Machine-learning estimates, not calculations

crystal & case & functional & E$_{bind}$ (neutral pair from neutral constituents, positive = bound) [eV] \\
\hline
monoclinic gallium oxide & K replacing Ga neighboring Fe replacing Ga & ML-estimated HSE & 0.43 \\